The numbers that follow are not calculations or measurements: all are machine-learned estimates of what the specified method would give. Some random noise has been added.

With exchange and correlation described by ML-predicted r2SCAN, the segregation energy per atom (most stable interface position minus a position inside the semiconductor) for the S-on-Si substitution placed at the La-on-SiGe(110) interface (remark: an idealized interface) is about -3.80 eV.
Based on ML-predicted r2SCAN, the relaxed separation energy per unit area for the interface between Ag(111) and Ti-ended Ti2AlC(0001) (211 MAX structure) containing 9.3 atoms/nm² of S (remark: not checked against measurements) is estimated at about 0.8 J/m².
For reference, the ML-predicted r2SCAN interfacial work of separation for Ag(111) in contact with Hf-ended aluminium diboride-type HfB2(0001) across an interface containing N at 0.22 monolayer coverage (remark: not checked against measurements) is 2.3 J/m².
Evaluating the dopant segregation energy for one Al atom in an interstitial position at the interface of NbRh3 on Si(001) (remark: an idealized interface) with ML-predicted r2SCAN gives -3.0 eV.
Density functional theory with ML-predicted r2SCAN puts the relaxed film-substrate work of separation for NiAl(110)/K-ended KMgF3(001) (cubic perovskite structure) with a sheet density of 4.2e14 Cl atoms per cm² between film and substrate (remark: not checked against measurements) at 0.1 J/m2.
Density functional theory with ML-predicted r2SCAN puts the segregation energy (minimum dopant energy over interface sites minus its energy within the semiconductor) for ErSi on Ge(001) with Be occupying one Ge site at the interface (remark: an idealized interface) at about -1.3 eV.
For a complex of one vacancy and three Te on adjoining lattice sites in Ge (Fd-3m) after capturing interstitial Hf, we find the ML-predicted HSE06 interstitial binding energy (relative to the existing neutral cluster and a distant neutral interstitial, positive if bound) to be 1.67 eV.
Within the ML-predicted r2SCAN approximation, the relaxed film-substrate work of separation for zircon-type ScPO4(100) coated with In(101), with P at a coverage of 0.38 ML at the boundary (remark: not checked against measurements) takes the value 0.1 J/m².
Here the pairwise binding energy for a single Li interstitial next to substitutional Br on the O site in θ-Al2O3 (remark: all defects neutral) is given by ML-predicted HSE06 as about -0.7 eV.
ML-predicted r2SCAN | the In_Si substitutional defect located at the Si(001)/Zr5Ge3 boundary (remark: an idealized interface) | minimum segregation energy (interface minus semiconductor interior, at the most favourable site) | about -2.54 eV
As for the Co(0001)-on-Sn-ended orthorhombic perovskite-type SrSnO3(010) interface carrying H at 13.3 atoms per nm² (remark: not checked against measurements), the relaxed separation energy per unit area with ML-predicted r2SCAN comes out at 0.7 J/m2.
Question: For interstitial Ta at the interface that Si(001) forms with NbAu2 (remark: an idealized interface), what is the segregation energy in ML-predicted r2SCAN? Answer: about -2.6 eV.
Here the solute segregation energy (energy with the dopant at its preferred interface site less that with it in the semiconductor) for a single H interstitial at an interface site in the BaGe/Si(001) stack (remark: an idealized interface) is given by ML-predicted r2SCAN as -1.2 eV.
System: interstitial Ni paired with substitutional Ge on the In site at nearest-neighbour distance in InP (F-43m); functional: ML-predicted HSE06; neutral binding energy (referenced to the two isolated neutral defects, positive if pairing is favoured): about 0.26 eV.
